Compound, Theory, Remark, p-type barrier height [eV]
Co2MnSi (111) on a Mg2Si (111) substrate, ML-r2SCAN+rVV10 with HSE06 band edges, this method failed a lab check, 0.52
P-6m2 MoP(10-10) on Fdd2 TiP2S6(100), ML-r2SCAN+rVV10 with HSE06 band edges, this method failed a lab check, 1.70
cubic TaN (100) on a CdGeAs2 (100) substrate, ML-r2SCAN+rVV10 with HSE06 band edges, this method failed a lab check, 0.28
AuZn (110) on an AlSb (110) substrate, ML-r2SCAN+rVV10 with HSE06 band edges, this method failed a lab check, 0.61
Nb2GaC (0001) on a NaCl (100) substrate, ML-r2SCAN+rVV10 with HSE06 band edges, this method failed a lab check, 5.38
Pnnm CrB4(100) on Pnma ThSe2(101), ML-r2SCAN+rVV10 with HSE06 band edges, this method failed a lab check, 1.04
LaRh2 (110) on a CuBS2 (101) substrate, ML-r2SCAN+rVV10 with HSE06 band edges, this method failed a lab check, 1.31
body-centered cubic W (110) on an InGaAs2 (100) [zincblende (110)] substrate, ML-r2SCAN+rVV10 with HSE06 band edges, this method failed a lab check, 0.78
I4/mmm Y2BiO2(101) on Fm-3m SrSe(100), ML-r2SCAN+rVV10 with HSE06 band edges, this method failed a lab check, 2.07
Co2FeAl (100) on a SrMg2As2 (0001) substrate, ML-r2SCAN+rVV10 with HSE06 band edges, this method failed a lab check, 1.36
P-6m2 TaN(10-11) on P21/c As2Se3(010), ML-r2SCAN+rVV10 with HSE06 band edges, this method failed a lab check, 0.71
TiC (100) on a CaMg2Bi2 (10-11) substrate, ML-r2SCAN+rVV10 with HSE06 band edges, this method failed a lab check, -0.40
Mo2GaC (10-10) on a SnO2 (110) substrate, ML-r2SCAN+rVV10 with HSE06 band edges, this method failed a lab check, 3.19
Ni (100) on a KNbSe3 (11-20) (R3c) substrate, ML-r2SCAN+rVV10 with HSE06 band edges, this method failed a lab check, 0.84
PtIn2 (111) on a Ca4P2O (101) substrate, ML-r2SCAN+rVV10 with HSE06 band edges, this method failed a lab check, 1.09
P-3m1 Ag2F(01-11) on Fd-3m La2Hf2O7(110), ML-r2SCAN+rVV10 with HSE06 band edges, this method failed a lab check, 2.66